Machine-learning estimates (not first-principles results).

Ca3Ge2O7 (Cmc21), (100) surface, from the bulk band edges by ML-r²SCAN -> electron affinity 1.32 eV
Cd3ZnS4 (P-43m), (100) surface, from the bulk band edges by ML-HSE -> electron affinity 3.80 eV
TiCF$_6$ (#148), (10$\bar{1}$1) slab, from the bulk band edges by ML-r²SCAN -> electron affinity 5.63 eV
ordered SiS$_{0.5}$Se$_{1.5}$ (#8), (40$\bar{1}$) slab, from the bulk band edges by ML-HSE -> electron affinity 3.51 eV
Sr3Fe2O5 (Cmmm), (001) surface, from the bulk band edges by ML-HSE -> electron affinity 1.35 eV
TlGdS$_2$ (#166), (0001) slab, from the bulk band edges by ML-HSE -> electron affinity 2.09 eV
BaCaRu$_2$O$_8$ (#148), (0001) slab, from the bulk band edges by ML-r2SCAN+U -> electron affinity 4.02 eV
ScCo(SeO3)3 (P212121), (001) surface, from the bulk band edges by ML-r2SCAN+U -> electron affinity 4.35 eV
Ba2TaN3 (C2/c), (100) surface, from the bulk band edges by ML-HSE -> electron affinity 0.11 eV
LaAgNiS (#14), (11$\bar{1}$) slab, from the bulk band edges by ML-HSE -> electron affinity 3.00 eV
Li$_2$CuNbSe$_2$S$_2$ (#35), (111) slab, from the bulk band edges by ML-r²SCAN -> electron affinity 3.38 eV
K$_2$NbF$_6$ (#164), (01$\bar{1}$1) slab, from the bulk band edges by ML-r²SCAN -> electron affinity 2.83 eV
Ag$_2$Ga$_2$Te$_3$S (#5), (20$\bar{1}$) slab, from the bulk band edges by ML-r²SCAN -> electron affinity 4.35 eV
Ca$_2$SiO$_4$ (dicalcium silicate) (#14), (001) slab, from the bulk band edges by ML-r²SCAN -> electron affinity -0.23 eV
CuTiF$_6$ (copper(II) hexafluorotitanate) (#2), (01$\bar{1}$) slab, from the bulk band edges by ML-r2SCAN+U -> electron affinity 6.60 eV
ScAsTe (#198), (100) slab, from the bulk band edges by ML-HSE -> electron affinity 4.04 eV
HfO2 (P3221), (10-12) surface, from the bulk band edges by ML-HSE -> electron affinity 2.26 eV
K$_4$ZnAg$_4$HgF$_{12}$ (#1), (010) slab, from the bulk band edges by ML-r²SCAN -> electron affinity 4.27 eV
TaPO$_4$ (#63), (112) slab, from the bulk band edges by ML-r2SCAN+U -> electron affinity 4.05 eV
RbLiLaNbO$_5$ (#129), (001) slab, from the bulk band edges by ML-HSE -> electron affinity 0.01 eV
NbVO$_4$ (#12), (10$\bar{1}$) slab, from the bulk band edges by ML-r2SCAN+U -> electron affinity 3.80 eV
InS$_2$ (#12), (11$\bar{2}$) slab, from the bulk band edges by ML-r2SCAN+rVV10 -> electron affinity 4.93 eV
AlCrTaO$_6$ (#102), (100) slab, from the bulk band edges by ML-HSE -> electron affinity 6.65 eV
Na$_4$OCl$_2$ (#139), (001) slab, from the bulk band edges by ML-HSE -> electron affinity 1.27 eV